Surrogate-model predictions for materials that may not exist

non-crystalline Sn0.81Zn0.13Hf0.06O1.87 | ML-r2SCAN (remark: a learned potential made the glass) | static dielectric constant 15.0
trigonal BiRhTeO6 (10-12) (P-31c), from the bulk band edges | ML-r2SCAN | ionisation energy 6.03 eV
crystalline Ta3V electrode on amorphous Al2O3 | ML-r2SCAN (remark: a learned potential made the glass) | work of separation W_sep without relaxation 3.38 J m⁻²
P63mc GaN (10-10) grown on Cmc21 ZrGeTe4 (010) | ML-r2SCAN+rVV10 with HSE06 band edges | valence-band edge of GaN above that of ZrGeTe4 -1.56 eV
monolayer Sb2Te3 on Y(10-10) | ML-r2SCAN+rVV10 with HSE06 band edges (remark: this method failed a lab check) | n-type Schottky barrier height 0.02 eV
a-SiO2/a-HfO2 interface with Na–P oxide interlayer (cation ratio 75:25) | ML-r2SCAN (remark: a learned potential made the glass; this method failed a lab check; the HfO2 is largely crystalline) | threshold voltage shift ΔV_th -1.279 V
Y2NbO5 (P-1) | ML-r2SCAN | modulus of elasticity in shear 65 GPa
PdCoO2–InAlP2 (110) interface | ML-r2SCAN with HSE06 band edges (remark: this method failed a lab check) | n-type Schottky barrier height 1.19 eV
cubic Nb6WGa (221) (Pm-3) | ML-r2SCAN | electron work function 3.80 eV
triclinic Ba3Nb2O2(AsO4)4 (P-1) | ML-r2SCAN | ε_inf 3.30
Ag7HgZrNb7O24 (R3) | ML-r2SCANh | static relative permittivity 63.4
RuBa electrode on amorphous SiO2 | ML-r2SCAN (remark: a learned potential made the glass; this method failed a lab check) | gate electrode EWF 2.84 eV